Surrogate-model predictions

crystal; method; remark; work of separation [J/m²]
tetragonal MnGa(001)/cubic CsF(100) interface; ML-r²SCAN+rVV10; this method failed a lab check: work of separation; 0.2
tetragonal TiH2(101)/hexagonal TaB2(10-11) interface; ML-r²SCAN+rVV10; -; 2.37
hexagonal Nd(0001)/orthorhombic NiGe(001) interface; ML-r²SCAN+rVV10; -; 2.92
monoclinic Co2Al9(001)/cubic FeCo(110) interface; ML-r²SCAN+rVV10; -; 3.89
cubic Pt(110)/hexagonal InN(11-20) interface; ML-r²SCAN+rVV10; this method failed a lab check: work of separation; 2.79
cubic Mo(110)/cubic CoSi(100) interface; ML-r²SCAN+rVV10; -; 4.39
Fm-3m VN(100) on I41/a BaMoO4(101); ML-r²SCAN+rVV10; this method failed a lab check: work of separation; 0.49
Im-3m Mo(100) on P63/mmc Ti(10-10); ML-r²SCAN+rVV10; -; 5.26
cubic Co(111)/hexagonal Mg(0001) interface; ML-r²SCAN+rVV10; -; 2.68
cubic InTe(100)/cubic Th(100) interface; ML-r²SCAN+rVV10; -; 2.12
cubic KNiF3(100)/monoclinic NdS2(010) interface; ML-r²SCAN+rVV10; -; 1.02
Cmcm SrSn(010) on P63/mmc RhTe(10-10); ML-r²SCAN+rVV10; -; 1
tetragonal MoB(001)/tetragonal MoSi2(101) interface; ML-r²SCAN+rVV10; -; 3.62
cubic SmRh(110)/cubic LaPt2(111) interface; ML-r²SCAN+rVV10; -; 2.62
cubic HoHg(100)/trigonal SrSb2O6(10-12) interface; ML-r²SCAN+rVV10; this method failed a lab check: work of separation; 3.73
cubic ZnCr2O4(100)/orthorhombic LaAsTe(001) interface; ML-r²SCAN+rVV10; -; 1.83
I41/amd YSi2(001) on P42/mnm SnO2(100); ML-r²SCAN+rVV10; this method failed a lab check: work of separation; 1.93
tetragonal Co2B(110)/cubic Pd(111) interface; ML-r²SCAN+rVV10; -; 4.19
Cmcm NbB(010) on Fddd TiGe2(010); ML-r²SCAN+rVV10; -; 3.68
I4/mcm CuAl2(101) on P63/mmc AuSn(0001); ML-r²SCAN+rVV10; -; 2.49
orthorhombic IrSi(011)/tetragonal MgF2(101) interface; ML-r²SCAN+rVV10; this method failed a lab check: work of separation; 0.62
P63/mmc Ta2GaC(0001) on F-43m BN(100); ML-r²SCAN+rVV10; this method failed a lab check: work of separation; 4.42
cubic Ni3Ge(100)/rhombohedral Ni3C(11-23) interface; ML-r²SCAN+rVV10; -; 5.24
hexagonal BaAg5(0001)/cubic SrMg(100) interface; ML-r²SCAN+rVV10; -; 1.84
hexagonal YGa2(0001)/hexagonal Tb(10-11) interface; ML-r²SCAN+rVV10; -; 2.49
cubic Pt(100)/orthorhombic CaCl2(100) interface; ML-r²SCAN+rVV10; this method failed a lab check: work of separation; 0.79
orthorhombic Cr3C(001)/orthorhombic BaBr2(100) interface; ML-r²SCAN+rVV10; this method failed a lab check: work of separation; 1.04
cubic Co2MnGa(110)/monoclinic Nb6C5(021) interface; ML-r²SCAN+rVV10; -; 3.5
cubic ZnS(110)/trigonal CaMg2N2(0001) interface; ML-r²SCAN+rVV10; -; 0.78
cubic LaPb3(110)/rhombohedral GeTe(11-20) interface; ML-r²SCAN+rVV10; this method failed a lab check: work of separation; 0.93
Fe(110)/Ta-terminated TaB2(0001) stack; ML-r²SCAN+rVV10; this method has passed no lab check, and failed one on pairs that react; 5.12
hexagonal Be(10-11)/cubic Cs(110) interface; ML-r²SCAN+rVV10; -; 0.97